# Surrogate-model predictions for possibly hypothetical materials (not calculations)

Q: What does ML-DFT-HSE06 give for sodium on the aluminum site in orthorhombic NaZnAl2N3 (space group Pnnm, no. 58) (remark: further charges may be stable)?
A: The (0/1−) charge transition level above the VBM is 0.6 eV.

Q: What does ML-DFT-HSE06 give for interstitial O in PdMoO4 (space group C2/c) (remark: further charges may be stable)?
A: The (0/1−) charge transition level above the VBM is 1.5 eV.

Q: What does ML-DD-RSH-CAM give for S vacancy in SiS2 (space group I-42d) (remark: further charges may be stable)?
A: The (0/1−) charge transition level above the VBM is 3.9 eV.

Q: What does ML-r2SCAN with HSE06 band edges give for Ag on Ge's site in ZnGeAs2 (space group I-42d) (remark: further charges may be stable)?
A: The (0/1−) charge transition level above the VBM is 0.1 eV.

Q: What does ML-DFT-HSE06 give for a carbon-on-oxygen substitution in tetragonal Ag2CdO4 (space group I4_1/a, no. 88) (remark: further charges may be stable)?
A: The (0/1−) charge transition level above the VBM is 2.0 eV.

Q: What does ML-r2SCAN with HSE06 band edges give for V on Li's site in Li2CN2 (space group I4/mmm) (remark: further charges may be stable)?
A: The (0/1−) charge transition level above the VBM is 4.1 eV.

Task: estimate the ML-DFT-HSE06 result for a nickel-on-gallium substitution in tetragonal Ga2TeS2 (space group I4_1md, no. 109) (remark: further charges may be stable).
Answer: (0/1−) charge transition level above the VBM 0.5 eV

Q: What does ML-DFT-HSE06 give for N on Se's site in PdSe (space group P42/mbc) (remark: further charges may be stable)?
A: The (0/1−) charge transition level above the VBM is 0.5 eV.